bilayer ZnI2 / ML-r²SCAN+rVV10 (remark: this method failed a lab check) / work of separation: 0.189 J/m²
rhombohedral In2S3 (R3m), point defect F_S / ML-hybrid DFT (HSE06) (remark: further charges may be stable) / transition level above valence band (0/-1): 1.87 eV
a-Si20.3Al18O50N11.7 / ML-r²SCAN with HSE06's shift (remark: a learned potential made the glass; this method failed a lab check) / predicted Tauc gap: 5.70 eV
a-Bi-Ga-Si-O (cation ratio Bi:Ga:Si = 52:33:15) / ML-r²SCAN+rVV10 (remark: a learned potential made the glass) / density: 6.81 g/cm³
MnNb2O6 (Pbcn), O migration by the vacancy mechanism, charge: -2, path: the easiest / ML-r²SCAN+U on a learned potential's paths / migration barrier: 0.97 eV
trigonal PbSnMoO6 (P3), oxygen vacancy (v_O) diffusion, ion charge: -2, path: the easiest / ML-HSE06 on a learned potential's paths / migration barrier: 0.84 eV
monoclinic Rh2WIn (Cm) / ML-DFT (r2SCAN) / predicted band gap: 0.00 eV
rhombohedral Sr3In2Cu3Te16S12 (R3m) / ML-r²SCAN+rVV10 / plasma frequency: 1.16 eV